formula	symmetry	system	functional	remark	(0/-) defect level above the top of the valence band [eV]
BaThWN4	P21/m	K-on-Ba substitution	ML-HSE06 hybrid DFT	further charges may be stable	0.4
KScO2	R-3m	K vacancy defect	ML-r²SCAN with HSE06 band edges	further charges may be stable	0.8
Ag7TaS6	Pc	Os-on-Ta substitution	ML-DD-RSH-CAM	further charges may be stable	1.2
CdZn4Te4S	Imm2	In on Zn's site	ML-r²SCAN+rVV10 with HSE06 band edges	further charges may be stable	1.8
PbSm2ZrO7	P2/c	Pb on the Sm site	ML-r²SCAN with HSE06 band edges	further charges may be stable; 4f levels left out	1.6
CaSc2TiO6	R3	Li-on-Ca substitution	ML-DD-RSH-CAM	further charges may be stable	1.9
TaS4	C2/c	P-on-S substitution	ML-r²SCAN+rVV10 with HSE06 band edges	further charges may be stable	0.6
CuGaSeS	I212121	Mn-on-Ga substitution	ML-r²SCAN with HSE06 band edges	further charges may be stable	0.5
ZnInSi19AgTe11	P-1	Ag on the Zn site	ML-HSE06 hybrid DFT	further charges may be stable	0.2
CuGa3P2Te2	P-4m2	C on P's site	ML-r²SCAN+rVV10 with HSE06 band edges	further charges may be stable	0.0
WMoS4	P-6m2	H interstitial defect	ML-HSE06 hybrid DFT	further charges may be stable	1.3